Estimated by a model fitted to DFT

Crystal; System; Method; Result
monoclinic HfO2; single N atom replacing O and the N-on-O substitution on neighbouring sites; surrogate HSE06; Fermi-level-dependent binding energy at the host's own trapped hole's level -2.02 eV
α-Al2O3; Ge_Al-Cu_i pair; ML-HSE06; binding energy (positive if they attract) (Fermi level at the conduction band's bottom) 0.92 eV
monoclinic ZrO2; Sc on Zr's site next to Sn on Zr's site; estimated HSE06; equilibrium binding energy at the host's own trapped hole's level 0.03 eV
wurtzite GaN; substitutional Se on the N site and one Mg atom in place of a host Ga atom side by side; ML-predicted HSE06; binding energy with the Fermi level at the conduction band's bottom 0.62 eV